Estimates from a network trained on simulations for known or invented materials (not first-principles results):

With ML-DFT (r2SCAN), we obtain for a neutral missing silicon atom (VSi) in MgAl2SiC3 (Pbca) (μ_Si at the Si-rich limit) a change in total magnetic moment of 0.0 μB. With ML-DFT (r2SCAN), we obtain for a neutral N vacancy in Mg4P6N12S (I-43m) (N-rich) a change in total magnetic moment of 1.0 μB. Calculations on a neutral missing boron atom (VB) in LaCoBPd (P4/nmm) (μ_B at the B-rich limit) with ML-DFT (r2SCAN) yield a change in total magnetic moment of 0.0 μB. With ML-DFT (r2SCAN), we obtain for a neutral missing nickel atom (VNi) in Sc2Ni2Sn (P4/mbm) (μ_Ni at the Ni-rich limit) a change in total magnetic moment of 0.0 μB. Calculations on a neutral missing sulfur atom (VS) in SrSO4 (P2_1/c) (μ_S at the S-rich limit) with ML-DFT (r2SCAN) yield a change in total magnetic moment of 0.0 μB. With ML-DFT (r2SCAN), we obtain for a neutral Ge vacancy in Y5Ge2Bi (I4/mcm) (Ge-rich) a change in total magnetic moment of 0.4 μB. With ML-DFT (r2SCAN), we obtain for a neutral missing vanadium atom (Va_V) in V3Pt (Pm-3m) (μ_V at the V-rich limit) a change in total magnetic moment of 1.6 μB. Calculations on a neutral missing cadmium atom (VCd) in Cs2CdGeS4 (Pca2_1) (μ_Cd at the Cd-rich limit) with ML-r2SCAN+rVV10 yield a change in total magnetic moment of 0.0 μB. With ML-DFT (r2SCAN), we obtain for a neutral missing oxygen atom (VO) in orthorhombic Sc2Mo3O12 (μ_O at the O-rich limit) a change in total magnetic moment of 0.0 μB. With ML-DFT (r2SCAN), we obtain for a neutral missing indium atom (VIn) in LaNi2In (Pmma) (μ_In at the In-rich limit) a change in total magnetic moment of 0.0 μB. Calculations on a neutral missing lutetium atom (VLu) in Lu2IrAg (Fm-3m) (μ_Lu at the Lu-rich limit) with ML-DFT (r2SCAN) yield a change in total magnetic moment of 0.0 μB. With ML-DFT (r2SCAN), we obtain for a neutral Ti vacancy in Ti4MnPt3 (P2/c) (Ti-rich) a change in total magnetic moment of 1.1 μB. With ML-DFT (r2SCAN), we obtain for a neutral missing lanthanum atom (VLa) in LaFe4Pt2 (Pnnm) (μ_La at the La-rich limit) a change in total magnetic moment of 1.1 μB. With ML-DFT (r2SCAN), we obtain for a neutral missing gallium atom (VGa) in Y4Ga2O9 (P2_1/c) (μ_Ga at the Ga-rich limit) a change in total magnetic moment of 1.0 μB. Calculations on a neutral missing titanium atom (VTi) in Ti4MnBi2 (I4/mcm) (μ_Ti at the Ti-rich limit) with ML-DFT (r2SCAN) yield a change in total magnetic moment of 1.0 μB. With ML-DFT (r2SCAN), we obtain for a neutral missing carbon atom (VC) in Zr8CGa7 (Fm-3m) (μ_C at the C-rich limit) a change in total magnetic moment of 0.0 μB.